# Predictions of a model fitted to DFT for materials that may not exist (not simulated directly)

compound	theory	remark	formation energy [eV/atom]
melt-quenched amorphous germanium-arsenic-sulfur (15 at.% Ge, 27 at.% As and 58 at.% S)	ML-r²SCAN+D3	a learned potential made the glass	-0.15
amorphous Ga34Ge14Se52	ML-r²SCAN+D3	a learned potential made the glass	-0.46
melt-quenched amorphous germanium-arsenic-selenium (26 at.% Ge, 4 at.% As and 70 at.% Se)	ML-r²SCAN+D3	a learned potential made the glass	-0.14
amorphous Ga10Si16S53Se21	ML-r²SCAN+D3	a learned potential made the glass	-0.39
melt-quenched amorphous antimony-tellurium (16 at.% Sb and 84 at.% Te)	ML-r²SCAN+D3	a learned potential made the glass	0.07
melt-quenched amorphous Al22.5Si15.6O55.7N6.2	ML-r²SCAN	a learned potential made the glass	-2.81
melt-quenched amorphous antimony-selenium (38 at.% Sb and 62 at.% Se)	ML-r²SCAN+D3	a learned potential made the glass	-0.18
amorphous Ge26Al14Ga3S50Te7	ML-r²SCAN+D3	a learned potential made the glass	-0.54